Approximate values: calculated results with some random noise added.

Evaluating the segregation energy (from the interior of Al0.25Ga0.75As) for substitutional N on the As site at the Al₀.₂₅Ga₀.₇₅As/GaAs(001) interface (areal density 1.56 × 10¹⁴ cm⁻²) with approximate DFT-HSE06 gives 0.03 eV.
With the approximate DFT-r2SCAN functional, the segregation energy (from the interior of GaAs) for Mn_Al or Mn_Ga at the Al₀.₅Ga₀.₅As/GaAs(001) interface (areal density 1.56 × 10¹⁴ cm⁻²) works out to about 0.09 eV.
We consider Se in place of As at the interface of Al0.25Ga0.75As on GaAs(001) (1.56×10¹⁴ per cm²), for which the approximate DFT-r2SCAN segregation energy (from the interior of GaAs) is about -0.13 eV.
Density functional theory with approximate DFT-r2SCAN puts the segregation energy (from the interior of GaAs) for the Al₀.₅Ga₀.₅As/GaAs(001) heterojunction with an interfacial F interstitial (areal density 1.56 × 10¹⁴ cm⁻²) at -0.88 eV.
Entry for the Na interstitial at the interface between Ge and the Si(001) substrate (areal density 0.84 × 10¹⁴ cm⁻²): approximate DFT-r2SCAN segregation energy (from the interior of Ge) = about -0.08 eV.
For interstitial H at the Si/Si₀.₇₅Ge₀.₂₅(001) interface (areal density 0.83 × 10¹⁴ cm⁻²) (remark: the alloy is an ordered stand-in), approximate DFT-r2SCAN gives the segregation energy (from the interior of Si) as -0.07 eV.
Evaluating the segregation energy (from the interior of Si0.5Ge0.5) for the Si₀.₅Ge₀.₅/Si(001) heterostructure with an interfacial Ge or Si atom replaced by Tl (areal density 1.69 × 10¹⁴ cm⁻²) (remark: the alloy is an ordered stand-in) with approximate DFT-r2SCAN gives 0.0 eV.
